Estimates only: a machine-learned model predicted what each named method would give, and no value below is a calculation or measurement. Some random noise has been added.

For Ag(001) bonded to IrO2(101) (rutile structure) with Cr at 7.1 atoms per nm² in between (remark: this method has passed no lab check, and failed one on pairs that react), ML-predicted r2SCAN+rVV10 gives the relaxed adhesion energy (work per area to split the interface, minimized over which surface keeps the impurity) as about 2.0 J/m².
The ML-predicted r2SCAN+rVV10 prediction for the work of separation after relaxation of a layer of Cu(001) on a substrate of CaF2(111) (fluorite structure) with a sheet density of 6.6e14 H atoms per cm² sandwiched between them (remark: this method failed a lab check: a work of adhesion's change between two substrates) is 0.3 J/m2.
Here the binding energy for a single Al interstitial in the first coordination shell of Te at a site normally held by S in bulk 2H-WS2 (remark: all defects neutral) is given by ML-predicted HSE06 as -0.54 eV.
The short answer is that the ML-predicted HSE06 pair binding energy (neutral charge states, negative if unbound) for wurtzite BeO with the Zr-on-Be substitution sitting right next to Ca at a site normally held by Be is 0.2 eV.
If ML-predicted r2SCAN is used for a film of K(110) on Sc-ended aluminium diboride-type ScB2(0001) with N at 2.7 atoms per nm² at the interface (remark: not checked against measurements), the resulting relaxed separation work is about 1.0 J/m2.
If you need the complex binding energy (sum of the two neutral formation energies minus that of the neutral pair) for Ca at a site normally held by Ga in the first coordination shell of a single Co atom replacing In in In0.5Ga0.5As, with In and Ga in alternate (001) planes (the real alloy is mostly random), ML-predicted HSE06 gives about 0.72 eV.
Checked the ML-predicted r2SCAN segregation energy for an interstitial N atom at an interface site in the AuZn (relaxed from COD 1510322)/Si(110) stack (remark: an idealized interface) and got about -1.7 eV.
The interfacial dopant segregation energy for a single C atom replacing Si in the interfacial region of YSb/Si(111) (remark: an idealized interface), according to ML-predicted r2SCAN, is -1.2 eV.
For a system consisting of Re occupying one B site and an interstitial Zn atom in adjacent positions in the BN (F-43m) lattice, the ML-predicted HSE06 binding energy (drop in energy from two distant neutral defects to one neutral pair) is about 0.0 eV.
For reference, the ML-predicted HSE06 neutral-state binding energy for the 1NN complex of the Pd interstitial with a single As atom replacing Ge in Ge (Fd-3m) is about 0.13 eV.
